Estimates from a network trained on simulations for materials that may not exist

ML-r²SCAN+rVV10 run on a-Ge18Si48B34 (remark: a learned potential made the glass) finished: density (d) = 4.34 g/cm^3
ML-r²SCAN+rVV10 run on a-Ti0.58Al0.38Y0.04O0.768N0.681 (remark: a learned potential made the glass) finished: density (d) = 3.87 g/cm^3
ML-DFT (r2SCAN) run on W67Co17La16 metallic glass (remark: a learned potential made the glass) finished: density (d) = 14.06 g/cm^3
ML-r²SCAN+rVV10 run on a-(Y2O3)0.802(SiO2)0.198 (remark: a learned potential made the glass) finished: density (d) = 4.92 g/cm^3